Estimates from a network trained on simulations for possibly hypothetical materials (not calculations).

[ML-RPBE] ThCo (R-3m), (0001) surface: adsorption energy of CO by RPBE = -1.36 eV
[an ML model of the study of a defect (r²SCAN+rVV10, against HSE06's band edges, with one trapped carrier's self-interaction removed)] SrBe2HgSe4 (Pna21), N on Se's site (remark: further charges may be stable): defect's formation energy in mid-gap, under the growth that favours it = 2.58 eV